Estimates, from a fitted model

# ML-estimated longitudinal sound velocity [km/s]; ML-estimated melting point [K]
Pr2Mn3Pd9P7: 4.98 1387
Fe2O12W3: 4.64 1436
Cr3S: 6.1 1568
molybdenum monocarbide: 8.7 2913
In2NaRu: 4.02 1098
O4Pb2Pd: 3.52 1138
KCdInSe3: 2.91 1034
GeMnTe3: 2.86 912
ErInNd4S9 (Aea2): 4.62 1644
Cu0.06Ag0.94InTe2: 3.20 1007
Gd0.25V0.75: 4.37 1478
Nb2S0.8Se2.2: 4.69 1606
LuNi0.99Al0.01Sb: 4.46 1785
CaCoO8SrV2: 5.7 1531
Yb2Rh: 2.87 1143
Ca3NF3: 7.1 1698
Ge0.6TePb0.4: 2.71 823
C2ReTi3: 7.0 2652
Ta2Ga: 4.71 2144
SrFe0.2Co1.8As2: 4.33 1361
NiPd2Re (P6_3/mmc): 5.1 1656
Al6CaFe9Ge10Zn: 5.7 1212
Zr0.6Hf0.4Se2: 3.28 1599
Na0.75Rb0.25I (Fm-3m): 2.54 868
Zr1.1088Cu0.0112Ir0.98Sb0.9: 4.74 2115
La3O12Sc5: 7.2 2515
Ag2As2Se6Sn: 2.94 732
Rb2AgAu3: 2.53 952
CsIn3S5: 3.37 1213
Co7Se8 (P3_121): 4.33 1192
As2Ca2Zn: 4.85 1558
Cr5Ge3: 5.1 1447